# Learned estimates of DFT results for real and hypothetical materials (not first-principles results)

[ML-r2SCAN+U] Sr2FeTaO6 (P21/c, monoclinic) (remark: without LO-TO splitting): highest optical phonon frequency at Γ = 846 cm⁻¹
[ML-DFT (r2SCAN)] KCeF5 (Immm, orthorhombic) (remark: without LO-TO splitting): highest optical phonon frequency at Γ = 529 cm⁻¹
[ML-r2SCAN+rVV10] HgGeSb2 (C2221) (remark: without LO-TO splitting): highest optical phonon frequency at Γ = 224 cm⁻¹
[ML-DFT (r2SCAN)] Sr2Cu2TeO6Cl2 (P21/c) (remark: without LO-TO splitting): highest optical phonon frequency at Γ = 741 cm⁻¹
[ML-DFT (r2SCAN)] AgB2C3SeBr12O4 (P-1, triclinic) (remark: without LO-TO splitting): highest optical phonon frequency at Γ = 1596 cm⁻¹
[ML-DFT (r2SCAN)] Na2O2 (disodium peroxide) (P63/mmc, hexagonal) (remark: without LO-TO splitting): highest optical phonon frequency at Γ = 809 cm⁻¹
[ML-DFT (r2SCAN)] Sr2(Se2O5)(SeO3) (P-1, triclinic) (remark: without LO-TO splitting): highest optical phonon frequency at Γ = 881 cm⁻¹
[ML-DFT (r2SCAN)] WCr3 (R-3m, rhombohedral) (remark: without LO-TO splitting): highest optical phonon frequency at Γ = 335 cm⁻¹
[ML-r2SCAN0] K3Sr4AgTe2O12 (P-1, triclinic) (remark: without LO-TO splitting): highest optical phonon frequency at Γ = 716 cm⁻¹
[ML-r2SCAN+rVV10] Ba2SbF7 (P21/c) (remark: without LO-TO splitting): highest optical phonon frequency at Γ = 487 cm⁻¹
[ML-r2SCANh] Sr2HfZrTe5RuSe3 (P21/c, monoclinic) (remark: without LO-TO splitting): highest optical phonon frequency at Γ = 245 cm⁻¹
[ML-DFT (r2SCAN)] Zn3N2 (trizinc dinitride) (C2/m, monoclinic) (remark: without LO-TO splitting): highest optical phonon frequency at Γ = 616 cm⁻¹
[ML-DFT (r2SCAN)] SrSiF (R-3m, rhombohedral) (remark: without LO-TO splitting): highest optical phonon frequency at Γ = 379 cm⁻¹
[ML-DFT (r2SCAN)] BaBi2Fe4O10 (P21/c, monoclinic) (remark: without LO-TO splitting): highest optical phonon frequency at Γ = 752 cm⁻¹
[ML-PBE0] C14H19NO2 (P21, monoclinic) (remark: without LO-TO splitting): highest optical phonon frequency at Γ = 3251 cm⁻¹
[ML-DFT (r2SCAN)] HoZr9Bi2O21 (P21/c, monoclinic) (remark: without LO-TO splitting): highest optical phonon frequency at Γ = 734 cm⁻¹